Q: What does ML-r2SCAN+rVV10 give for BiIn2AlS6 (space group P-1, no. 2)?
A: The ω_max is 487 cm-1.